Estimated by a model fitted to DFT

β-Ga2O3, P_O-Be_i pair by ML-predicted HSE06 (remark: shallow levels aren't counted) → thermodynamic charge transition level (+3/+1) from the valence band 1.76 eV
zircon (ZrSiO4), complex of Mg at a Si site and a V_O vacancy by ML-estimated HSE06 (remark: shallow levels aren't counted) → transition level above valence band (+2/0) 0.97 eV
4H-SiC in P63mc, complex of substitutional Li on the Si sublattice and a N_i interstitial by ML-predicted HSE06 (remark: shallow levels aren't counted) → location of ε(+1/0) above the valence band edge 0.54 eV
C in Fd-3m, N at an interstitial site with the B-on-C substitution as its nearest neighbour by ML-estimated HSE06 (remark: shallow levels aren't counted) → +1/0 level, VBM-referenced 0.14 eV
diamond cubic Si in Fd-3m, single Co interstitial in the first coordination shell of interstitial Li by estimated HSE06 (remark: shallow levels aren't counted) → transition level above valence band (+1/0) 1 eV
β-Si3N4, Hf on Si's site next to a vacancy of Si by ML-HSE06 (remark: shallow levels aren't counted) → 0/-1 level, VBM-referenced 1.06 eV
alpha-quartz GeO2 in P3121, Si_Ge substitution paired with a Ni atom at an interstitial site by ML-HSE06 (remark: shallow levels aren't counted) → transition level for +1/0 relative to the VBM 2.83 eV
monoclinic HfO2, Br on O's site next to S on O's site by ML-HSE06 (remark: shallow levels aren't counted) → thermodynamic +5/+3 level above the valence band 1.31 eV